Neural-network predictions for possibly hypothetical materials (not first-principles results)

[ML-DFT-HSE06] TeH14C15SeBrN in P-1: estimated band-gap energy = 3.0 eV
[ML-DFT-HSE06] Co₆Mg₂N in Fm3̄m: estimated band-gap energy = 0.0 eV
[ML-DFT-HSE06] Mo₂DyCsO₈ in P2/c (remark: 4f levels left out): estimated band-gap energy = 4.9 eV
[ML-DFT-HSE06] Cu₃Cl₂Br in Cc: estimated band-gap energy = 2.3 eV
[ML-DFT-HSE06] ThCsS₂F in P2₁/m: estimated band-gap energy = 4.0 eV
[ML-HSE06+D3] Mg₂AsI in I4̄2d: estimated band-gap energy = 2.7 eV
[ML-DFT-HSE06] CuInCl4 in I-4: estimated band-gap energy = 2.8 eV
[ML-DFT-HSE06] AlScZnMgSe₅ in R3m: estimated band-gap energy = 1.4 eV
[ML-DFT-HSE06] RuMgLaKO₆ in F4̄3m: estimated band-gap energy = 0.1 eV
[ML-DFT-HSE06] Zn₃Al₂CuCo₄Nb₅ in I222: estimated band-gap energy = 0.1 eV
[ML-HSEsol] Al₈Mg₁₆Ge₈AsN₃₁ in P1: estimated band-gap energy = 4.0 eV
[ML-DFT-HSE06] NaRb₂KH₄ in P4/mmm: estimated band-gap energy = 3.9 eV
[ML-DFT-HSE06] Hg₂YTe₄ in R3̄m: estimated band-gap energy = 0.0 eV
[ML-DFT-HSE06] Ag₇SeF₇ in C222: estimated band-gap energy = 0.1 eV
[ML-DFT-HSE06] K20Rb11CrO48 in Pm: estimated band-gap energy = 2.1 eV
[ML-DFT-HSE06] Cd₄BaSe₂S₃ in P4̄m2: estimated band-gap energy = 2.0 eV